Estimates for ideal, clean interfaces

formula  method  remark  result
iridium(111) coating on cobalt monosilicide (001)  ML-estimated r²SCAN+rVV10  this method has passed no lab check, and failed one on pairs that react  ideal work of separation (W<sub>sep</sub>) 4.14 J m-2
Ti<sub>2</sub>InN(10-10) (P6<sub>3</sub>/mmc)/TiW(110) (Fd-3m) [bcc (110)] stack  ML-estimated r²SCAN+rVV10  -  separation work 2.16 J m-2
SrNb<sub>4</sub>O<sub>6</sub>(001) (P4/mmm)/YPd<sub>3</sub>(111) (Pm-3m) stack  ML-estimated r²SCAN+rVV10  -  separation work 1.53 J m-2
cobalt aluminide (110) coating on sodium fluoride (001)  ML-estimated r²SCAN+rVV10  this method failed a lab check: a work of adhesion's change between two substrates  ideal work of separation (W<sub>sep</sub>) 0.37 J m-2
Fm-3m Pb(100) on Pm-3m PrHg(110)  ML-estimated r²SCAN+rVV10  -  separation work 1.33 J m-2
I4/mmm NbGa3(112) on Pnma Sr2Sn(100)  ML-estimated r²SCAN+rVV10  this method failed a lab check: work of separation  separation work 1.33 J m-2
CaCd<sub>2</sub>As<sub>2</sub>(0001) (P-3m1)/thorium dioxide (111) (Fm-3m) stack  ML-estimated r²SCAN+rVV10  -  separation work 0.53 J m-2
Cmc21 WP2(010) on Fddd TiGe2(111)  ML-estimated r²SCAN+rVV10  -  separation work 1.92 J m-2
Ti<sub>3</sub>O(0001) (P-31c)/ruthenium ditelluride (111) (Pa-3) stack  ML-estimated r²SCAN+rVV10  this method failed a lab check: work of separation  separation work 3.47 J m-2
barium hexafluorotitanate (11-20) (R-3m)/aluminum tetraoxycarbide (010) (Cmc2<sub>1</sub>) stack  ML-estimated r²SCAN+rVV10  -  separation work 0.74 J m-2
Cu<sub>2</sub>CdSiS<sub>4</sub>(010) (Pmn2<sub>1</sub>)/yttrium iodide (0001) (R-3) stack  ML-estimated r²SCAN+rVV10  -  separation work 0.23 J m-2
tungsten(111) (Im-3m)/chromia(0001) (R-3c) stack  ML-estimated r²SCAN+rVV10  this method failed a lab check: work of separation  separation work 3.26 J m-2
lead(111) coating on osmium diboride (210)  ML-estimated r²SCAN+rVV10  this method has passed no lab check, and failed one on pairs that react  ideal work of separation (W<sub>sep</sub>) 1.53 J m-2
P6/mmm VB2(10-11) on P-3m1 Ag2F(10-10)  ML-estimated r²SCAN+rVV10  -  separation work 1.78 J m-2
LaPt<sub>2</sub>(110) (Fd-3m)/iron palladium (001) (P4/mmm) stack  ML-estimated r²SCAN+rVV10  -  separation work 3.15 J m-2
NaHoS<sub>2</sub>(10-14) (R-3m)/lead zirconate (100) (Pbam) stack  ML-estimated r²SCAN+rVV10  -  separation work 0.83 J m-2
platinum(001) coating on Al-ended vanadium aluminum carbide (0001)  ML-estimated r²SCAN+rVV10  this method has passed no lab check, and failed one on pairs that react  ideal work of separation (W<sub>sep</sub>) 5.44 J m-2
TiN(001) on Pd2Si(0001) (Fe2P structure)  ML-estimated r²SCAN+rVV10  this method has passed no lab check, and failed one on pairs that react  ideal work of separation (W<sub>sep</sub>) 1.98 J m-2
zirconium nitride (100) (Fm-3m)/zinc sulfide (100) (F-43m) stack  ML-estimated r²SCAN+rVV10  this method failed a lab check: work of separation  separation work 1.41 J m-2
tantalum disilicide (0001) (P6<sub>4</sub>22)/zinc fluoride (101) (P4<sub>2</sub>/mnm) stack  ML-estimated r²SCAN+rVV10  this method failed a lab check: work of separation  separation work 1.21 J m-2
CuBSe<sub>2</sub>(110) (I-42d)/LiC(112) (Immm) stack  ML-estimated r²SCAN+rVV10  -  separation work 0.75 J m-2
P6/mmm NbB2(0001) on P-3m1 BaMg2As2(0001)  ML-estimated r²SCAN+rVV10  this method failed a lab check: work of separation  separation work 2.13 J m-2
P63/mmc TiSe(10-10) on P6/mmm NbB2(11-20)  ML-estimated r²SCAN+rVV10  -  separation work 2.32 J m-2
TiGa<sub>3</sub>(001) (I4/mmm)/lithium fluoride (100) (Fm-3m) stack  ML-estimated r²SCAN+rVV10  this method failed a lab check: work of separation  separation work 0.44 J m-2